# Output of a DFT surrogate for known or invented materials (not calculations)

Q: What does ML-HSE06 + SOC give for In0.25Al0.75N/In0.0625Al0.875Ga0.0625N on Al0.1875Ga0.8125N(0001) (remark: this method failed a lab check)?
A: The VBO (first layer relative to the second layer) is 0.36 eV.

Q: What does ML-r2SCAN+rVV10 give for melt-quenched amorphous 67Al2O3-23Ta2O5-10La2O3 (mol%) (remark: a learned potential made the glass)?
A: The formation energy relative to the pure elements is -3.24 eV/atom.

Task: estimate the ML-r2SCAN result for the interchange of one Nb atom and one V atom in V-Nb-Rh compound V2NbRh9 (P4/mmm) (charge: 0).
Answer: ΔE for site exchange of a nearby atom pair 0.00 eV

Q: What does ML-r2SCAN+rVV10 with HSE06 band edges give for Pm-3n V3Ge(100) on Fm-3m ZrO2(110) (remark: this method failed a lab check)?
A: The n-type SBH is 0.92 eV.

Task: estimate the ML-r2SCAN result for the (11-20) surface of Sr2PbV2O8 (strontium lead vanadium oxide) (R3m).
Answer: surface energy 0.67 J m-2

Q: What does ML-r2SCAN+rVV10 give for I41/a SrZnF4(101) covered by Cmcm NiB(111) (remark: this method failed a lab check)?
A: The interfacial work of separation is 0.89 J m-2.

Q: What does ML-r2SCAN+rVV10 give for BaGeSiS4 (P21/m)?
A: The isotope-pure κ_ph at T = 300 K, averaged over directions (BTE, r2SCAN) is 1.94 W/m·K.

Q: What does ML-r2SCAN give for the (1 0 2) surface of Pd6GaSb (palladium gallium antimonide) (P4/mmm)?
A: The r²SCAN adsorption energy of F is -0.33 eV.

Q: What does ML-r2SCAN give for the (0 0 1) surface of CaB2N16 (Cmmm)?
A: The valence band maximum below the vacuum level is 6.91 eV.

Task: estimate the ML-HSE06 result for interstitial O in CaMoO4 (I41/a) (remark: further charges may be stable).
Answer: charge-state transition level (+/0) referenced to the VBM 1.22 eV

Task: estimate the ML-r2SCAN result for NaLi5Cd3Se3Te3 (P31m) (remark: without LO-TO splitting).
Answer: highest Γ-point phonon frequency 358 cm^-1

Q: What does ML-r2SCAN+rVV10 with HSE06 band edges give for Cu(111) bonded to CaCO3(10−14) (calcite structure)?
A: The n-type SBH is 3.73 eV.

Q: What does ML-HSE06 + SOC give for the junction between GaP0.625As0.375 and In0.125Al0.125Ga0.75As0.8125P0.1875, strained to GaAs (110) (remark: this method failed a lab check)?
A: The VBO (first layer relative to the second layer) is -0.09 eV.

Task: estimate the ML-r2SCAN result for Sc3NpO7 (scandium neptunium oxide) (P-1).
Answer: hole eff. mass 13.8 m_0

Task: estimate the ML-OFR2 result for Mo2Cu3Si (molybdenum copper silicide) (R-3m).
Answer: ΔH_f -0.12 eV/atom

Task: estimate the ML-r2SCAN with HSE06's shift result for melt-quenched amorphous P22Ge5Te32S41 (remark: a learned potential made the glass; this method failed a lab check).
Answer: predicted Tauc gap energy E_T 1.05 eV

Task: estimate the ML-r2SCAN result for a film of Sb3Hf on amorphous HfO2 (remark: a learned potential made the glass).
Answer: W_sep (unrelaxed) 1.06 J m-2

Task: estimate the ML-r2SCAN with HSE06 band edges result for Al on Zr's site in Zr2N2Se (P63/mmc) (remark: further charges may be stable).
Answer: charge-state transition level (0/-) referenced to the VBM 0.00 eV

Q: What does ML-r2SCAN, quasi-harmonic to first order give for the Cr-Au-Ga compound CrAuGa2 (P4/mmm)?
A: The mean linear thermal expansion coefficient at 300 K from r2SCAN is 20.0 ppm/°C.

Task: estimate the ML-r2SCAN+rVV10 result for Fr6Sr4Ru12Se3Br2Cl12 (P3).
Answer: m_e* 1.88 m_0

Task: estimate the ML-r2SCAN+U and HSE06 result for GaCrAsO6 (C2).
Answer: static ε_r 20.1

Task: estimate the ML-r2SCAN with HSE06 band edges result for a sulfur self-interstitial (S_i) in RbCu2VS4 (rubidium copper vanadium sulfide) (Ama2) (remark: further charges may be stable).
Answer: charge-state transition level (+/0) referenced to the VBM 0.14 eV

Task: estimate the ML-r2SCAN result for melt-quenched amorphous C89Pt11 (mass density 3.299 g cm⁻³) (remark: a learned potential made the glass).
Answer: static dielectric constant 11.6

Task: estimate the ML model of a dielectric-dependent hybrid + SOC result for the junction between CaSnO3 and KNb0.25Ta0.75O3, strained to GdScO3 (001) (remark: this method failed a lab check).
Answer: CBO (second layer relative to the first layer) -0.82 eV